Machine-learning estimates (not calculations):

Calculations on gold at the indium position (Au<sub>In</sub>) in GaInS<sub>3</sub> [Cmc2<sub>1</sub>] with ML-HSE06 (remark: further charges may be stable) yield a transition level above valence band (0/-1) of 1.54 eV.